## AlP(110)/SrIn₂P₂(0001) heterostructure
ML-r2SCAN+rVV10 with HSE06 band edges results
valence offset (film less substrate): -1.27 eV

## ZnTe(110)/ZnGa₂O₄(110) heterostructure
ML-r2SCAN+rVV10 with HSE06 band edges results
valence offset (film less substrate): 3.11 eV

## SrF₂(110)/AlF₃(10-14) heterostructure, fit 2
ML-r2SCAN+rVV10 with HSE06 band edges results
valence offset (film less substrate): 1.74 eV

## TiO₂(112) [I4₁/amd]/tetragonal PbTiO₃(100) heterostructure
ML-r2SCAN+rVV10 with HSE06 band edges results
valence offset (film less substrate): -1.24 eV